All results below come from a machine-learned surrogate that estimates what the named method would give; none is a calculation or measurement. Some random noise has been added.

Our ML-predicted r2SCAN estimate of the best-site segregation energy (interface minus semiconductor interior) for In at a site normally held by Si at the Si(001) face beneath a layer of amorphous Al2Ti2O7 (remark: an idealized interface; a learned potential made the glass) is about -0.1 eV.
For a pair of adjacent defects in litharge-type SnO comprising one N atom in an interstitial position and interstitial Cu (remark: all defects neutral), the ML-predicted HSE06 defect-pair binding energy is 1.5 eV.
With the ML-predicted r2SCAN functional, the segregation energy (minimum dopant energy over interface sites minus its energy within the semiconductor) for Nb at an interstitial site where HfGe (FeB type) meets Si(001) (remark: an idealized interface) works out to -3.25 eV.
When interstitial Fe and Mo at an interstitial site in adjacent positions in the silicon lattice is treated with ML-predicted HSE06, the binding energy (energy released when two neutral defects form a neutral pair) is 0.8 eV.
The entry for rhombohedral LaAlO3 containing O at an interstitial site and the Pt-on-Al substitution as nearest neighbours records the ML-predicted HSE06 neutral complex binding energy as 0.27 eV.
What does ML-predicted r2SCAN give for the segregation energy per atom (most stable interface position minus a position inside the semiconductor) of the C interstitial at the junction of YGe and Si(111) (remark: an idealized interface)? -2.20 eV.
